These calculated values have been blurred a little, so none is exact

wurtzite AlN, oxygen in place of one nitrogen atom paired with scandium in place of one aluminum atom by approximate HSE06 → charge-conserving binding energy for O_N(0) + Sc_Al(0) → O_N–Sc_Al(0) 1.14 eV
diamond, B substituting for C next to Mg substituting for C by approximate HSE06 → complex binding energy with E_F at the valence band's top 2.99 eV
wurtzite GaN, In on the Ga site beside substitutional Be on the Ga sublattice by approximate HSE06 → binding energy, neutral complex from neutral partners -0.08 eV
hafnon, HfSiO4, B at a site normally held by Si and La substituting for Hf side by side by approximate HSE06 → binding energy (positive if they attract) (Fermi level at mid-gap) -0.21 eV
bixbyite In2O3 (Ia-3), complex of a Ga atom occupying an In site and a Mo atom occupying an In site by approximate HSE06 → neutral complex dissociation energy 0.05 eV
tetragonal rutile SnO2, N_O-Ta_Sn complex by approximate HSE06 → complex binding energy, N_O(0) + Ta_Sn(+1) → N_O–Ta_Sn(+1) -0.58 eV
α-quartz SiO2, one N atom in place of a host O atom paired with Al occupying one Si site at nearest-neighbour distance by approximate HSE06 → pair binding energy at total charge +1 1.41 eV
HfZrO4 (Pc), Sr_Hf substitution beside Al on the Zr site, an ordered alloy by approximate HSE06 (remark: the host may rearrange around Al_Zr–Sr_Hf(-1)) → reaction energy gain for Al_Zr(-1) + Sr_Hf(0) → Al_Zr–Sr_Hf(-1) 1.6 eV
rhombohedral perovskite LaAlO3, single Al vacancy and N at a site normally held by O side by side by approximate HSE06 → binding energy with pair and constituents neutral 4.28 eV
bixbyite Sc2O3, nearest-neighbor pair of substitutional Si on the Sc sublattice and a Si_Sc substitution by approximate HSE06 → charge-conserving binding energy for Si_Sc(-1) + Si_Sc(-1) → Si_Sc–Si_Sc(-2) 0.64 eV
wurtzite ZnO, silver substituting for zinc paired with lithium at a zinc site by approximate HSE06 (remark: a level of Li_Zn(0) may be missing; Li_Zn probably holds its hole too weakly here) → binding energy of the neutral pair 0.52 eV
sinoite (Si2N2O), P on Si's site next to P on Si's site by approximate HSE06 → binding energy associated with P_Si(+1) + P_Si(+1) → P_Si–P_Si(+2) -0.45 eV
baddeleyite (ZrO2), Cl on O's site next to Ta on Zr's site by approximate HSE06 → binding energy (positive if they attract) (Cl_O(+1) + Ta_Zr(0) → Cl_O–Ta_Zr(+1)) 0.21 eV
diamond cubic Si (Fd-3m), As_Si-P_Si pair by approximate HSE06 → energy gain upon As_Si(+1) + P_Si(+1) + 2 e⁻ → As_Si–P_Si(0) -0.29 eV
4H-SiC, nearest-neighbour configuration of the C_i defect and the Si_C substitutional defect by approximate HSE06 (remark: Si_C–C_i(+2) has rearranged away from the named sites) → association energy for Si_C(0) + C_i(+2) → Si_C–C_i(+2) 3.18 eV
o-HfO2 (Pca21), single Ti atom replacing Hf as a nearest neighbour of a single N atom replacing O by approximate HSE06 → binding energy with pair and constituents neutral 0.48 eV